Rough figures, taken from calculations and perturbed at random

According to approximate HSE06 hybrid DFT, interstitial Al diffusion in ordered zincblende InGaAs2 (No. 115) (q=+3) has a migration barrier (within the (0 0 1) plane) of 1 eV.